Machine-learning estimates, not calculations

With surrogate r2SCAN+rVV10, we obtain for fcc copper(110) deposited on CsCl-type PrCd(100) an ideal work of separation (W_sep) of 2.7 J m-2.
Calculations on Pm-3m TmIn3(100) on Pm-3m TiRu(110) with surrogate r2SCAN+rVV10 yield an ideal work of separation (W_sep) of 3.1 J m-2.
With surrogate r2SCAN+rVV10, we obtain for fcc platinum(111) deposited on tetragonal HgCdTe2(100) [zincblende (110)] (remark: this method failed a lab check: work of separation) an ideal work of separation (W_sep) of 1.6 J m-2.
Calculations on hexagonal tantalum diboride (0001) deposited on hexagonal vanadium aluminum carbide (0001) with surrogate r2SCAN+rVV10 yield an ideal work of separation (W_sep) of 6 J m-2.
With surrogate r2SCAN+rVV10, we obtain for cubic MgPd(100) deposited on thortveitite-type indium disilicate (010) (remark: this method failed a lab check: work of separation) an ideal work of separation (W_sep) of 2.5 J m-2.
Calculations on trigonal Sb2Te(0001) deposited on orthorhombic TlAgTe(001) with surrogate r2SCAN+rVV10 (remark: this method failed a lab check: work of separation) yield an ideal work of separation (W_sep) of 0.2 J m-2.
With surrogate r2SCAN+rVV10, we obtain for Cu(001) on ScPO4(100) (zircon structure) (remark: this method failed a lab check: a work of adhesion's change between two substrates) a separation work of 0.7 J m-2.
With surrogate r2SCAN+rVV10, we obtain for tetragonal BaNb4O6(001) deposited on orthorhombic chromium monoboride (010) an ideal work of separation (W_sep) of 4.1 J m-2.
With surrogate r2SCAN+rVV10, we obtain for trirutile magnesium bismuthate (100) deposited on cubic thallium hexachloroplatinate (100) an ideal work of separation (W_sep) of 0.3 J m-2.